Formula	Theory	Valence band offset of the film with respect to the substrate [eV]
MgS(100) on SrY2O4(001)	ML-r2SCAN+rVV10 with HSE06 band edges	1.17
K2HgO2(001) on Si(100)	ML-r2SCAN+rVV10 with HSE06 band edges	-0.39
ZrSe2(0001) on rhombohedral Al2O3(0001)	ML-r2SCAN+rVV10 with HSE06 band edges	1.20
Xe(110) on AlInAs2(001) [zincblende (100)]	ML-r2SCAN+rVV10 with HSE06 band edges	-3.51
monoclinic Al2O3(100) on Si(110), fit 4	ML-r2SCAN+rVV10 with HSE06 band edges	-3.22
Fm-3m MgO(100) on P63mc CdBr2(0001) [4H polytype]	ML-r2SCAN+rVV10 with HSE06 band edges	1.67
SrCaGe(001) on BaSnO3(100)	ML-r2SCAN+rVV10 with HSE06 band edges	3.33
HfS2(0001) on LaNbO4(22-1)	ML-r2SCAN+rVV10 with HSE06 band edges	1.29